Estimated by a model fitted to DFT

* 2H-WSe2, Zn-Mn pair (Zn(W)–Mn(i)): surrogate hybrid DFT (HSE06) (remark: shallow levels aren't counted) transition level above valence band (+1/0) 0.28 eV